# ML estimates for possibly hypothetical materials (not calculations)

According to ML-r2SCAN+rVV10, the (11-22) surface plane of Ta<sub>2</sub>Co<sub>3</sub>Ge (space group P6<sub>3</sub>/mmc) has a workfunction of 4.43 eV.
At the ML-r²SCAN level, Y4Al12Ga3Ag4Pt (space group Cmcm) shows a formation enthalpy of -0.50 eV/atom.
According to ML-r²SCAN, amorphous ZnSbTeS (atomic ratio Zn:Sb:Te:S = 47:6:31:16) (remark: a learned potential made the glass) has a zero-frequency dielectric constant of 17.0.
According to ML-r2SCAN+rVV10, a neutral S vacancy in Cs9K9Hg10Se2S10 (space group I-4) (S-rich) has a defect formation energy of 2.90 eV.
According to ML-r²SCAN, a stack with a mixed oxide of terbium (50%) and zirconium (50%) between amorphous SiO<sub>2</sub> and amorphous HfO<sub>2</sub> (remark: a learned potential made the glass; this method failed a lab check; the HfO2 is largely crystalline) has a threshold-voltage change (ΔV<sub>TH</sub>) of -0.247 V.
According to ML-r²SCAN, Ba<sub>2</sub>Ag(PO<sub>4</sub>)<sub>2</sub> (space group C2/m) has an electron effective mass m* of 3.7 m_e.
At the ML-r2SCAN+rVV10 level, amorphous ZnSbTe (atomic ratio Zn:Sb:Te = 12:20:68) (remark: a learned potential made the glass) shows a density ρ of 5.75 g/cm^3.
According to ML-r2SCAN+rVV10, amorphous Zr–Si–O (30.3 at.% Zr, 3 at.% Si and 66.7 at.% O) (remark: a learned potential made the glass) has a ΔE<sub>f</sub> of -3.60 eV/atom.
At the ML-r2SCAN+rVV10 level, the (001) surface of Mg3Po2Pd2SeS4 (space group P-1) shows an ionization potential of 5.25 eV.
At the ML-HSE06 level, Cr<sub>Ga</sub> in BaNdGaO<sub>4</sub> (space group P2<sub>1</sub>2<sub>1</sub>2<sub>1</sub>) (remark: further charges may be stable; 4f levels left out) shows a (+/0) defect level above the top of the valence band of 3.19 eV.
At the ML-r2SCAN+rVV10 with HSE06 band edges level, single-layer MoTe<sub>2</sub>/VTe<sub>2</sub> (remark: this method failed a lab check) shows an n-type Schottky barrier of 1.02 eV.
According to ML-r²SCAN, C<sub>18</sub>H<sub>20</sub>CuN<sub>4</sub>O<sub>6</sub> (space group P-1) has a formation enthalpy of -0.29 eV/atom.